Estimates for ideal, clean interfaces

Ag(100)/tetragonal BaTiO3(110) junction / surrogate r2SCAN+rVV10 (remark: this method failed a lab check: work of separation) / work of separation W_sep 0.79 J m⁻²
Y4C5(010)/K2Se3(110) junction / surrogate r2SCAN+rVV10 (remark: this method failed a lab check: work of separation) / work of separation W_sep 2.04 J m⁻²
In2O3(11−20) (corundum structure)/Ru(0001) interface / surrogate r2SCAN+rVV10 (remark: this method failed a lab check: a work of adhesion's change between two substrates) / work of separation W_sep 2.14 J m⁻²
TaAs(103)/Sr2PdO3(001) junction / surrogate r2SCAN+rVV10 (remark: this method failed a lab check: work of separation) / work of separation W_sep 0.61 J m⁻²
Fm-3m Cu(110) on Fd-3m ZrW2(100) / surrogate r2SCAN+rVV10 / work of separation W_sep 4.2 J m⁻²
InGaO3(0001)/YPO4(110) junction / surrogate r2SCAN+rVV10 / work of separation W_sep 0.99 J m⁻²
FeNi3(111)/Rb2S(111) junction / surrogate r2SCAN+rVV10 (remark: this method failed a lab check: work of separation) / work of separation W_sep 0.4 J m⁻²
Pt(111)/Sr3SnO(100) junction / surrogate r2SCAN+rVV10 / work of separation W_sep 2.73 J m⁻²
CuSe2(001)/PmPo(100) junction / surrogate r2SCAN+rVV10 / work of separation W_sep 1.39 J m⁻²
V2C(110) (ζ-Fe2N structure)/Ir(001) interface / surrogate r2SCAN+rVV10 (remark: this method has passed no lab check, and failed one on pairs that react) / work of separation W_sep 5.81 J m⁻²
CdTe(110)/InS(100) junction / surrogate r2SCAN+rVV10 / work of separation W_sep 0.19 J m⁻²
hexagonal NbN(10-10)/Hf(10-11) junction / surrogate r2SCAN+rVV10 / work of separation W_sep 4.12 J m⁻²